ML-RPBE predicts that the (11-20) surface of HoMg6Mn4Au17 (R3m) has an E_ads of OH (RPBE) of -0.94 eV.

ML-r2SCAN+rVV10 with HSE06 band edges predicts that 1L bismuth oxychloride supported on tantalum diselenide (remark: this method failed a lab check) has a Schottky barrier to the conduction band of 0.93 eV.

ML-r2SCAN+U gives ZnNiSn₂Mo₃O₁₅ (P-1) a low-frequency dielectric constant of 13.2.

ML-HSE06 predicts that Sc₄Al₂O₉(20-1) (P2₁/c) (from the bulk band edges) has an ionization potential (IP) of 7.75 eV.

an ML model of the study of adsorption in HSE06+D4 (starting from r2SCAN's structures) gives Cs₂Pd₉Pt₄Rh₂Te₃₀(101) (Cm) an adsorption energy E_ads of CO calculated using HSE06 with the D4 dispersion correction of -1.16 eV.

ML-r²SCAN gives Sc₂YZn₉ (R-3m) a compression modulus of 91 GPa.

ML-r2SCAN+U and HSE06 gives Ca₄SrF₁₀ (R-3m) a low-frequency dielectric constant of 7.7.

an ML model of a dielectric-dependent hybrid + spin-orbit coupling gives the junction between lead metastannate and Ca₀.₅Pb₀.₅HfO₃, coherently strained to (001)-oriented BaSn₀.₅Ti₀.₅O₃ (remark: this method failed a lab check) a valence band step from Ca₀.₅Pb₀.₅HfO₃ to PbSnO₃ of -0.54 eV.

ML-RPBE predicts that the (001) surface of distrontium rhodate (Sr₂RhO₄) (I4₁/acd) has a RPBE adsorption energy of O of 2.62 eV.

ML-r²SCAN predicts that Mg₅Ti₄Ag₆Pt₁₅(421) (Cmcm) has a work function of 4.56 eV.

an ML model of the study of adsorption in HSE06+D4 (starting from r2SCAN's structures) gives TiIn(110) (P4/mmm) an adsorption energy of hydrogen from HSE06 with the D4 dispersion correction of -0.59 eV.

ML-r²SCAN gives a-FeAlW (atomic ratio Fe:Al:W = 80:13:7) (remark: a learned potential made the glass; the modulus is about 15% above a fully relaxed glass's) a Young's modulus (Y) of 148 GPa.